Estimated by a model fitted to DFT

- sapphire (alumina), defect pair of a Zn-for-Al substitution and a Sn-for-Al substitution (Zn(Al)–Sn(Al)): estimated HSE06 hybrid DFT binding energy (positive if they attract) (between neutral defects) 5.56 eV
- InGaZnO4 (P2/m), B on Ga's site next to Si on In's site, an ordered alloy: surrogate HSE06 hybrid DFT binding energy (positive if they attract) (B_Ga(+1) + Si_In(+1) → B_Ga–Si_In(+2)) 0.1 eV
- cubic Y2O3 (Ia-3), Te on O's site next to interstitial Co: ML-HSE06 hybrid DFT binding energy (positive if they attract) (Te_O(0) + Co_i(-1) → Te_O–Co_i(-1)) 0.71 eV
- bixbyite indium oxide, defect pair of a Mn interstitial defect and a C interstitial defect (Mn(i)–C(i)): ML-HSE06 hybrid DFT binding energy (positive if they attract) (Fermi level at the conduction band's bottom) 1.4 eV
- 4H-silicon carbide, defect pair of an O-for-Si substitution and a Ge-for-C substitution (O(Si)–Ge(C)): estimated HSE06 hybrid DFT binding energy (positive if they attract) (between neutral defects) 1.87 eV
- α-quartz silica (P3221), defect pair of a Li-for-Si substitution and a Be-for-Si substitution (Li(Si)–Be(Si)): ML-HSE06 hybrid DFT binding energy (positive if they attract) (Be_Si(-1) + Li_Si(0) → Be_Si–Li_Si(-1)) 2.66 eV
- zinc-blende boron nitride, defect pair of a N-site vacancy and a Mg-for-B substitution (V(N)–Mg(B)): surrogate HSE06 hybrid DFT binding energy (positive if they attract) (Mg_B(-1) + v_N(+1) → Mg_B–v_N(0)) 3.03 eV
- molybdenite (molybdenum disulfide) (P63/mmc), defect pair of a Li interstitial defect and a Re-for-Mo substitution (Li(i)–Re(Mo)): ML-predicted HSE06 hybrid DFT binding energy (positive if they attract) (Fermi level at the conduction band's bottom) -0.05 eV
- HZO (Pc), defect pair of a Fe interstitial defect and a Si-for-Hf substitution (Fe(i)–Si(Hf)), ordered mixed crystal: surrogate HSE06 hybrid DFT binding energy (positive if they attract) (Si_Hf(-2) + Fe_i(0) → Si_Hf–Fe_i(-2)) 1.02 eV
- wurtzite gallium nitride, defect pair of a Hf-for-Ga substitution and a B-for-Ga substitution (Hf(Ga)–B(Ga)): estimated HSE06 hybrid DFT binding energy (positive if they attract) (between neutral defects) 0.16 eV
- monoclinic hafnium oxide (P21/c), defect pair of a Sn-for-Hf substitution and a Lu-for-Hf substitution (Sn(Hf)–Lu(Hf)): ML-predicted HSE06 hybrid DFT binding energy (positive if they attract) (Lu_Hf(-1) + Sn_Hf(0) → Lu_Hf–Sn_Hf(-1)) 0.06 eV
- cubic ceria, defect pair of a F interstitial defect and a C interstitial defect (F(i)–C(i)): estimated HSE06 hybrid DFT binding energy (positive if they attract) (C_i(+2) + F_i(-1) → C_i–F_i(+1)) 0.99 eV
- CuAu-type InGaAs2, defect pair of a F-for-As substitution and a C-for-As substitution (F(As)–C(As)), ordered mixed crystal: ML-estimated HSE06 hybrid DFT binding energy (positive if they attract) (Fermi level at the valence band's top) 0.65 eV
- monoclinic gallium oxide, defect pair of a Mo-for-Ga substitution and an In-for-Ga substitution (Mo(Ga)–In(Ga)): ML-predicted HSE06 hybrid DFT binding energy (positive if they attract) (In_Ga(0) + Mo_Ga(+3) → In_Ga–Mo_Ga(+3)) -0.08 eV
- cubic scandium oxide, defect pair of a Ga-for-Sc substitution and an Ag-for-Sc substitution (Ga(Sc)–Ag(Sc)): ML-predicted HSE06 hybrid DFT binding energy (positive if they attract) (Ag_Sc(+1) + Ga_Sc(0) → Ag_Sc–Ga_Sc(+1)) 0.48 eV
- cuprite cuprous oxide, defect pair of a W-for-Cu substitution and a Li-for-Cu substitution (W(Cu)–Li(Cu)): estimated HSE06 hybrid DFT binding energy (positive if they attract) (Fermi level at the conduction band's bottom) -0.02 eV
- rock-salt magnesium oxide, defect pair of a Ti-for-Mg substitution and a P-for-O substitution (Ti(Mg)–P(O)): ML-estimated HSE06 hybrid DFT binding energy (positive if they attract) (P_O(-1) + Ti_Mg(+2) → P_O–Ti_Mg(+1)) 2.34 eV
- rutile SnO2 (P42/mnm), Nb on Sn's site next to Ti on Sn's site: ML-predicted HSE06 hybrid DFT binding energy (positive if they attract) (Nb_Sn(+1) + Ti_Sn(0) → Nb_Sn–Ti_Sn(+1)) 0.17 eV
- rhombohedral LaAlO3 (R-3c), B on La's site next to Si on La's site: ML-HSE06 hybrid DFT binding energy (positive if they attract) (B_La(0) + Si_La(+1) → B_La–Si_La(+1)) 0.87 eV
- C (Fd-3m), Re on C's site next to interstitial Cl: estimated HSE06 hybrid DFT binding energy (positive if they attract) (Re_C(+2) + Cl_i(+1) → Re_C–Cl_i(+3)) -0.25 eV
- disilicon dinitride oxide (Cmc21), defect pair of a Be interstitial defect and a P-for-Si substitution (Be(i)–P(Si)): ML-HSE06 hybrid DFT binding energy (positive if they attract) (Fermi level at mid-gap) 0.85 eV
- zinc-blende InP (F-43m), As on P's site next to P on In's site: ML-HSE06 hybrid DFT binding energy (positive if they attract) (between neutral defects) 0.6 eV
- diamond cubic silicon, defect pair of a N interstitial defect and a Cu interstitial defect (N(i)–Cu(i)): ML-predicted HSE06 hybrid DFT binding energy (positive if they attract) (Cu_i(+1) + N_i(+1) → Cu_i–N_i(+2)) 0.27 eV
- cubic cadmium telluride, defect pair of a Ti-for-Cd substitution and a Cl-for-Te substitution (Ti(Cd)–Cl(Te)): surrogate HSE06 hybrid DFT binding energy (positive if they attract) (between neutral defects) 0.42 eV